ML-r2SCAN+rVV10 gives trigonal SrIn$_{2}$Bi$_{2}$ in P$\bar{3}$m1 an ε$_{2}$ at 1.25 eV excluding the intraband (Drude) term of 7. ML-r2SCAN gives orthorhombic RbZr$_{2}$Cu$_{2}$Pd$_{2}$ in Immm a reflectance (λ = 550 nm) of 46 %. ML-r2SCAN predicts that triclinic Sr$_{6}$Mg$_{3}$Si$_{6}$Sn$_{2}$O$_{23}$ in P$\bar{1}$ has an electron polaron effective mass of 3.9 mₑ. ML-r2SCAN predicts that tetragonal Ta$_{2}$CrOs in P4/mmm has a C$_{44}$ of 105 GPa.